ML-r²SCAN+rVV10 with HSE06 band edges predicts that NaF(100) deposited on InP(110) has a VBO (NaF relative to InP) of -4.53 eV. ML-r²SCAN+rVV10 with HSE06 band edges gives FeSi(100) deposited on hexagonal GaN(10-10) a VBO (FeSi relative to GaN) of 1.27 eV. ML-r²SCAN+rVV10 with HSE06 band edges gives I4/mmm Cs2HgO2(101) on I4/mmm Ba3In2O6(001) a VBO (Cs2HgO2 relative to Ba3In2O6) of -0.30 eV. ML-r²SCAN+rVV10 with HSE06 band edges predicts that I-42d CuInSe2(110) on Fm-3m PbTe(110) has a VBO (CuInSe2 relative to PbTe) of -0.17 eV. ML-r²SCAN+rVV10 with HSE06 band edges gives R3m InSe(0001) on Pa-3 MgSe2(100) a VBO (InSe relative to MgSe2) of 0.21 eV. ML-r²SCAN+rVV10 with HSE06 band edges predicts that P63/mmc MoS2(0001) on I-4m2 KGa3(110) has a VBO (MoS2 relative to KGa3) of -1.00 eV. ML-r²SCAN+rVV10 with HSE06 band edges gives SiSe2(010) deposited on PtP2(110) a VBO (SiSe2 relative to PtP2) of -0.99 eV. ML-r²SCAN+rVV10 with HSE06 band edges gives Pnma Sb2S3(100) on I41/a HfGeO4(001) a VBO (Sb2S3 relative to HfGeO4) of 2.86 eV. ML-r²SCAN+rVV10 with HSE06 band edges gives CrBr3(0001) deposited on CdSiAs2(110) a VBO (CrBr3 relative to CdSiAs2) of -2.01 eV. ML-r²SCAN+rVV10 with HSE06 band edges predicts that AlN(10-10) deposited on Ba3As2O8(0001) has a VBO (AlN relative to Ba3As2O8) of 2.46 eV. ML-r²SCAN+rVV10 with HSE06 band edges predicts that PbF2(111) deposited on AlP(111)A has a VBO (PbF2 relative to AlP) of -2.72 eV. ML-r²SCAN+rVV10 with HSE06 band edges gives Rb2PtC2(10-10) deposited on Ba2SnO4(001), lattice match 2 a VBO (Rb2PtC2 relative to Ba2SnO4) of 2.40 eV. ML-r²SCAN+rVV10 with HSE06 band edges gives BiOCl(001) deposited on In4Se3(010) a VBO (BiOCl relative to In4Se3) of -3.38 eV. ML-r²SCAN+rVV10 with HSE06 band edges gives Pnnm FeP2(010) on R-3m Bi2Se3(0001) a VBO (FeP2 relative to Bi2Se3) of -0.30 eV. ML-r²SCAN+rVV10 with HSE06 band edges predicts that K3OI(110) deposited on GeS(001) has a VBO (K3OI relative to GeS) of 0.94 eV. ML-r²SCAN+rVV10 with HSE06 band edges predicts that Pbam Ca2SnO4(101) on R-3m Sr3V2O8(01-12) has a VBO (Ca2SnO4 relative to Sr3V2O8) of 0.74 eV. ML-r²SCAN+rVV10 with HSE06 band edges predicts that PbTe(110) deposited on LiMgH3(110) (Pm-3m) has a VBO (PbTe relative to LiMgH3) of 1.70 eV. ML-r²SCAN+rVV10 with HSE06 band edges predicts that Er2O2Se(0001) deposited on cubic C(111) (remark: 4f levels left out) has a VBO (Er2O2Se relative to C) of 0.10 eV. ML-r²SCAN+rVV10 with HSE06 band edges gives Fd-3m Mg2GeO4(111) on Pnma GeSe(100) a VBO (Mg2GeO4 relative to GeSe) of -3.27 eV. ML-r²SCAN+rVV10 with HSE06 band edges gives Immm Rb2PtS2(011) on I-42d AgGaSe2(110) a VBO (Rb2PtS2 relative to AgGaSe2) of 0.83 eV. ML-r²SCAN+rVV10 with HSE06 band edges predicts that SrTe(100) deposited on YF3(010) has a VBO (SrTe relative to YF3) of 6.23 eV. ML-r²SCAN+rVV10 with HSE06 band edges predicts that BaSe3(001) deposited on PdF4(010) has a VBO (BaSe3 relative to PdF4) of 1.61 eV. ML-r²SCAN+rVV10 with HSE06 band edges predicts that KN3(100) deposited on CdP2(100) has a VBO (KN3 relative to CdP2) of -2.16 eV. ML-r²SCAN+rVV10 with HSE06 band edges predicts that ZnWO4(010) deposited on GeSe(100) has a VBO (ZnWO4 relative to GeSe) of -2.94 eV.